Machine-learning estimates, not calculations

* HfO2 (Pca21), complex of an aluminum atom occupying a hafnium site and strontium at a hafnium site: estimated HSE06 binding energy (attraction positive) for Al_Hf(-1) + Sr_Hf(0) → Al_Hf–Sr_Hf(-1) 1.49 eV